compound & symmetry & case & method & remark & result \\
\hline
NaSbO3/Ca0.5Pb0.5Hf0.75Ti0.25O3 heterojunction on SrHf0.25Ti0.75O3(001) & - & - & an ML model of a dielectric-dependent hybrid with spin–orbit coupling & this method failed a lab check & hole barrier from the first layer into the second -1.85 eV \\
Mg3Sc3GaCu7 & C2 & - & ML-r2SCAN meta-GGA & - & plasma frequency 4.43 eV \\
Sc5Si3 & Pnma & - & ML-r2SCAN meta-GGA & - & formation energy -0.80 eV/atom \\
K2MgFe(CN)6 & Fm-3m & - & ML-r2SCAN meta-GGA & - & mean electron effective mass 4.5 m_e \\
La4O4TeSe & P-3m1 & - & ML-r²SCAN, quasi-harmonic to first order & - & mean linear thermal expansion at 300 K by r2SCAN 10.7 10⁻⁶/K \\
Cd3V/a-Al2O3 interface & - & - & ML-r2SCAN meta-GGA & a learned potential made the glass & unrelaxed work of separation 0.64 J/m² \\
GaPO4 (0001) grown on AgAuF4 (112) & - & - & ML-r²SCAN+rVV10 & this method failed a lab check & work of separation 1.23 J/m² \\
InAs/In0.375Al0.5Ga0.125Sb heterojunction on InP(001) & - & - & ML-HSE06 with spin–orbit coupling & this method failed a lab check & electron barrier from the first layer into the second 1.05 eV \\
amorphous Ge20S47Te33 & - & - & ML-r²SCAN+rVV10 & a learned potential made the glass & Young's modulus 16.5 GPa \\
Ca3GaN3 & P21/c & - & ML-HSEsol & - & formation energy -0.87 eV/atom \\
Ca2ZrS4 & Pbam & (010) facet, from the bulk band edges & ML-r2SCAN meta-GGA & - & ionization energy 5.66 eV \\
Ti12Si5Ir5WSe & P2_1 & - & ML-r2SCAN meta-GGA & - & predicted band gap 0.00 eV \\
β-Al0.25In0.25Ga1.5O3/β-(Al0.375Ga0.625)2O3 heterojunction on β-Al1.5Ga0.5O3(−201) & - & - & an ML model of a dielectric-dependent hybrid with spin–orbit coupling & this method failed a lab check & hole barrier from the first layer into the second 0.31 eV \\
Mo3CrC4 & P-6m2 & (10-11) facet & ML-r2SCAN meta-GGA & - & work function 4.38 eV \\
GaP/Si0.03125Ge0.84375Sn0.125 heterojunction on GaP(001) & - & - & ML-HSE06 with spin–orbit coupling & this method failed a lab check & electron barrier from the first layer into the second -0.48 eV \\
amorphous Hf39Al35W26 oxynitride with 32% N & - & - & ML-r²SCAN with HSE06's shift & a learned potential made the glass; this method failed a lab check & predicted Tauc gap 3.43 eV \\